Predictions of a model fitted to DFT (not first-principles results).

[ML-r2SCAN meta-GGA] Ru-Ir-Sn compound RuIr2Sn7 (space group #25): volume scaling exponent of the magnetic moment = 3.48
[ML-r2SCAN meta-GGA] Ni-Pt-V compound NiPt3V2 (space group #164): volume scaling exponent of the magnetic moment = 4.25
[ML-r2SCAN meta-GGA] Al-Fe-Ni-Au compound Al4Fe3Ni6Au2 (space group #13): volume scaling exponent of the magnetic moment = 0.72
[ML-r2SCAN meta-GGA] zirconium chromium platinum arsenide (Zr2CrPt3As4) (space group #115): volume scaling exponent of the magnetic moment = 0.90